Predictions of a model fitted to DFT for known or invented materials (not calculations):

At the ML-r²SCAN level, YAlNi4 (space group Cmmm) shows an interband ε_2 averaged over 800–2500 nm of 46.1. At the ML-r²SCAN level, Cu₃Ga₄PtY₂ (space group P4̄m2) shows an interband ε_2 averaged over 800–2500 nm of 35.6. According to ML-r²SCAN, Ru₂Sc₂Zr (space group Cmmm) has an interband ε_2 averaged over 800–2500 nm of 25.0. According to ML-r²SCAN, Ag₄GaSi₃Sr₂ (space group P4̄m2) has an interband ε_2 averaged over 800–2500 nm of 26.6.